Rough figures, taken from calculations and perturbed at random

Q: What does approximate HSE06 give for the Sr_Hf substitutional defect paired with Si at a site normally held by Hf at nearest-neighbour distance in monoclinic HfO2 (remark: the host may rearrange around Si_Hf–Sr_Hf(0); the host may rearrange around Sr_Hf(0))?
A: The binding energy of the neutral pair is 1.72 eV.

Q: What does approximate HSE06 give for a single La atom replacing Al next to Ti at a site normally held by Al in α-Al2O3?
A: The energy released by the reaction La_Al(0) + Ti_Al(-1) → La_Al–Ti_Al(-1) is 0.41 eV.